Machine-learning estimates, not calculations

With surrogate r2SCAN+rVV10, we obtain for CuInSe2(101) on a MgB7(011) substrate an ideal work of separation (W_sep) of 1.75 J m-2.